Predictions of a model fitted to DFT for materials that may not exist (not simulated directly).

| compound | symmetry | theory | remark | result |
|---|---|---|---|---|
| Fr2K4Sr8Sb9Au7 (2 0 1) surface | #19 | ML-r²SCAN+rVV10 | - | VBM depth below vacuum 3.0 eV |
| Ca4HfSb4 | #2 | ML-DFT-HSE06 | - | electronic dielectric constant 9 |
| Ta2CoPd2 (0 3 1) surface | #71 | ML-DFT-r2SCAN | - | electron work function 4.5 eV |
| Cs2KTaO4 (14-50) surface | #148 | ML-DFT-r2SCAN | - | VBM depth below vacuum 4.2 eV |
| P-3m1 MgCl2(0001) on Pca21 HfO2(100) | - | ML-r²SCAN+rVV10 with HSE06 band edges | - | valence band lineup (film measured from the substrate) -0.5 eV |
| BeNiHfS4 | #62 | ML-DFT-HSE06 | - | predicted band gap 1.6 eV |
| Li2Ga2SiAs2O11 | P21 | ML-r²SCAN+rVV10, averaged at 300 K | - | ⟨mh*⟩ 10 m_e |
| CaAu2Br8 | P4/mcc | ML-DFT-r2SCAN | - | electron effective mass 0.8 m_e |
| λ-NdBO3 (1 0 1) surface | - | ML-DFT-r2SCAN | 4f levels left out | VBM depth below vacuum 5.8 eV |
| LaSeGe4 | Immm | ML-DFT-r2SCAN | - | elastic shear modulus 40 GPa |
| amorphous B0.35Si0.33Al0.32O1.36N0.2 | - | ML-r²SCAN+rVV10 | a learned potential made the glass | modulus of elasticity in tension 80 GPa |
| Ni2Ge (1 1 0) surface | #225 | ML-DFT-r2SCAN | - | surface energy γ 1.5 J/m² |
| amorphous Co66B15Zr13Ge6 | - | ML-DFT-r2SCAN | a learned potential made the glass | density (d) 8.1 g cm⁻³ |
| amorphous W66B26P8 | - | ML-DFT-r2SCAN | a learned potential made the glass | energy of formation from the elements 0.1 eV per atom |
| C6H6LaNO8S | #2 | ML-r²SCAN+rVV10 | - | elastic shear modulus 16 GPa |
| HgAu2S4 bilayer (space group No. 160) | - | ML-r²SCAN+rVV10 | this method failed a lab check | ideal work of separation 0.39 J/m² |